ordered ZnSe₀.₅S₀.₅ in Pnma, no. 62, (001) slab
functional: ML-r2SCAN meta-GGA
surface energy: 0.42 J/m²

ordered Sr₀.₅Ca₁.₅Ge in Pmc2₁, no. 26, vanadium-for-Ge substitution
functional: ML-r2SCAN with HSE06 band edges
remark: further charges may be stable
transition level above valence band (+1/0): 0.21 eV

film of Y(0001) on β-silicon nitride-type Si₃N₄(10−10)
functional: ML-r2SCAN+rVV10
remark: this method failed a lab check
work of separation: 3.56 J/m²

amorphous Ge27Si11Se62
functional: an ML model of a learned potential
density: 3.94 g/cm³

HPSCl₂ in Cmcm, no. 63
functional: ML-r2SCAN meta-GGA
bulk modulus: 8.3 GPa

(Nb,Ti)Ox-inserted amorphous SiO₂/HfO₂ (inserted cations: 50% Nb, 50% Ti)
functional: ML-r2SCAN meta-GGA
remark: a learned potential made the glass; this method failed a lab check; the HfO2 is largely crystalline
threshold shift: -0.164 V

H₁₂C₁₅S₃N₄ in Pmna, no. 53, vacant S site (Vac_S)
functional: ML-HSE06 hybrid DFT
remark: further charges may be stable
transition level above valence band (+1/0): 0.11 eV

Bi-II, dilute limit of Ag doping
functional: ML-r2SCAN+rVV10
heat of solution from its element: 0.72 eV